Rough figures, taken from calculations and perturbed at random.

The lowest energy found relative to the nearest pair (charge +1, 5.67 Å apart) for a vacancy–Ga defect pair (V_As–Ga_As) in GaAs (gallium arsenide) (remark: Ga_As–v_As can rearrange into a lower defect), according to approximate DFT-r2SCAN, is 0.76 eV.
Method: approximate DFT-r2SCAN; property: lowest energy found relative to the nearest pair (charge -1, 4.4 Å apart); structure: a Si–Al defect pair (Si_C–Al_Si) in 4H-silicon carbide (#186); value: -0.31 eV.
Using approximate DFT-r2SCAN, we find that the lowest energy found relative to the nearest pair (charge -1, 3.85 Å apart) for a Zn–N defect pair (Zn_Si–N_Si) in Si (silicon) is 1.41 eV.
Turning to C on O's site next to Zr on Hf's site in monoclinic HfO2 (P21/c), the approximate DFT-r2SCAN lowest energy found relative to the nearest pair (charge -2, 3.84 Å apart) amounts to about 0.39 eV.
Q: What is the approximate DFT-r2SCAN lowest energy found relative to the nearest pair (charge +1, 4.56 Å apart) for a Si–Li defect pair (Si_Zn–Li_Zn) in ZnO (zinc oxide)? A: 0.22 eV.
The approximate DFT-r2SCAN data give the lowest energy found relative to the nearest pair (charge -3, 4.17 Å apart) for a C–Al defect pair (C_O–Al_Hf) in HfZrO4 (HZO) (#7, modeled as an ordered alloy) as -0.3 eV.
For reference, the approximate DFT-r2SCAN lowest energy found relative to the nearest pair (charge +2, 3.43 Å apart) for a Zr–Cl defect pair (Zr_Al–Cl_O) in α-alumina (#167) is about -0.12 eV.
We report the approximate DFT-r2SCAN lowest energy found relative to the nearest pair (charge -2, 4.05 Å apart) for an Y–N defect pair (Y_Zr–N_O) in monoclinic zirconia as about -0.30 eV.
Note that the approximate DFT-r2SCAN lowest energy found relative to the nearest pair (charge -2, 5.36 Å apart) for a vacancy–Si defect pair (V_Al–Si_Al) in rhombohedral perovskite lanthanum aluminate is about 0.1 eV.
Modelling a Ta–F defect pair (Ta_Hf–F_O) in HfZrO4 (HZO) (#7, modeled as an ordered alloy) with approximate DFT-r2SCAN, one finds that the lowest energy found relative to the nearest pair (charge +2, 3.74 Å apart) is about 0.04 eV.
Approximate DFT-r2SCAN | Cd on Ga's site next to Cd on Ga's site in zinc-blende GaP (F-43m) | lowest energy found relative to the nearest pair (charge -2, 5.45 Å apart) | -0.14 eV
According to approximate DFT-r2SCAN, the lowest energy found relative to the nearest pair (charge -2, 4.76 Å apart) for In on Sn's site next to In on Sn's site in rutile SnO2 (P42/mnm) equals about -0.24 eV.
Approximate DFT-r2SCAN puts the lowest energy found relative to the nearest pair (charge +3, 4.52 Å apart) for a Te–Bi defect pair (Te_Si–Bi_Si) in Si (silicon) at -0.18 eV.
Based on approximate DFT-r2SCAN, the lowest energy found relative to the nearest pair (charge +3, 4.83 Å apart) for Ta on Sn's site next to a vacancy of O in rutile SnO2 (P42/mnm) is estimated at about -0.06 eV.
At the approximate DFT-r2SCAN level, the lowest energy found relative to the nearest pair (charge -1, 5.55 Å apart) for a Sn–B defect pair (Sn_Ge–B_Ge) in zinc-blende SiGe (modeled as an ordered alloy) (remark: B_Ge–Sn_Ge(-1) can rearrange into a lower defect) is about -0.07 eV.
If you need the lowest energy found relative to the nearest pair (charge -1, 3.74 Å apart) for a Mg–As defect pair (Mg_Ga–As_N) in GaN (gallium nitride) (remark: As_N–Mg_Ga can rearrange into a lower defect), approximate DFT-r2SCAN gives about -0.35 eV.
